Output of a DFT surrogate (not simulated directly).

We ran ML-r2SCAN on La7YMg7MnSi8 in P4/nmm and found that its absorptive part of the interband relative permittivity at 5 eV is 7.74. We ran ML-r2SCAN on Co2RhPt in I-4m2 and found that its absorptive part of the interband relative permittivity at 5 eV is 5.66. We ran ML-r2SCAN on Zr2Cu2AlInAs2 in P-4m2 and found that its absorptive part of the interband relative permittivity at 5 eV is 11.9. We ran ML-r2SCAN on Ru2PdFe3 in P4/mmm and found that its absorptive part of the interband relative permittivity at 5 eV is 7.09. When BiSb in R-3m is calculated with ML-r²SCAN+rVV10, the absorptive part of the interband relative permittivity at 5 eV is 3.36. When RuO2F2 in P41212 is calculated with ML-r2SCAN, the absorptive part of the interband relative permittivity at 5 eV is 1.91. We ran ML-r2SCAN on CaMn4In8 in I4/mmm and found that its absorptive part of the interband relative permittivity at 5 eV is 6.07. We ran ML-r²SCAN+rVV10 on Sr2PtAs2 in C2/m and found that its absorptive part of the interband relative permittivity at 5 eV is 6.51. We ran ML-r2SCAN on CaHgIn in P6_3mc and found that its absorptive part of the interband relative permittivity at 5 eV is 4.07. We ran ML-r2SCAN on LaYMn2S4 in P2/m and found that its absorptive part of the interband relative permittivity at 5 eV is 5.71. When YZnMg in Pbcm is calculated with ML-r2SCAN, the absorptive part of the interband relative permittivity at 5 eV is 6.00. We ran ML-r²SCAN+rVV10 on Os2TiSi in Fm-3m and found that its absorptive part of the interband relative permittivity at 5 eV is 17.0. We ran ML-r2SCAN on NiRhAuAg in I-4m2 and found that its absorptive part of the interband relative permittivity at 5 eV is 5.07. We ran ML-r2SCAN on Sr2GaSn3RhAu3 in P-4m2 and found that its absorptive part of the interband relative permittivity at 5 eV is 6.32. We ran ML-r2SCAN on Np3Ta4Se6S8 in P4_2mc and found that its absorptive part of the interband relative permittivity at 5 eV is 8.6. When Nb2AuSn in P4/mmm is calculated with ML-r2SCAN, the absorptive part of the interband relative permittivity at 5 eV is 11.2. When Al12Ga16BiAs3 in I4mm is calculated with ML-r2SCAN, the absorptive part of the interband relative permittivity at 5 eV is 4.11. We ran ML-r2SCAN on Sc4Be4As4Rh in Pmmn and found that its absorptive part of the interband relative permittivity at 5 eV is 10.5. When Ga4Cu3Si3Pt2 in P31m is calculated with ML-r2SCAN, the absorptive part of the interband relative permittivity at 5 eV is 8.16. We ran ML-r2SCAN on BaLaPtSi3 in P-4m2 and found that its absorptive part of the interband relative permittivity at 5 eV is 8.17. We ran ML-r2SCAN on Ca2NiZn4Al3 in P-4m2 and found that its absorptive part of the interband relative permittivity at 5 eV is 5.25. When Sn8CTe3S3 in R-3m is calculated with ML-r²SCAN+rVV10, the absorptive part of the interband relative permittivity at 5 eV is 5.51. We ran ML-r2SCAN on La2Rh4SnAs3 in P2/m and found that its absorptive part of the interband relative permittivity at 5 eV is 8.8. We ran ML-r2SCAN on La6AlSi2 in Immm and found that its absorptive part of the interband relative permittivity at 5 eV is 6.20. When Ca3Ag4In2Ga2 in P-3m1 is calculated with ML-r2SCAN, the absorptive part of the interband relative permittivity at 5 eV is 4.14. When Y5S7 in C2/m is calculated with ML-r2SCAN, the absorptive part of the interband relative permittivity at 5 eV is 7.20. We ran ML-r2SCAN on La3Ag2Po2Rh2 in C2/m and found that its absorptive part of the interband relative permittivity at 5 eV is 8.27. We ran ML-r2SCAN on BaScTe2 in P4/nmm and found that its absorptive part of the interband relative permittivity at 5 eV is 8.45. When Sc3P2Se in P-3m1 is calculated with ML-r2SCAN, the absorptive part of the interband relative permittivity at 5 eV is 9.0. We ran ML-r2SCAN on Ca2Cu2Mg3 in C2/m and found that its absorptive part of the interband relative permittivity at 5 eV is 2.79. When La2MgGa in Fm-3m is calculated with ML-r2SCAN, the absorptive part of the interband relative permittivity at 5 eV is 4.87. We ran ML-r2SCAN on Zr2Pt9Sn in P4/mmm and found that its absorptive part of the interband relative permittivity at 5 eV is 9.7.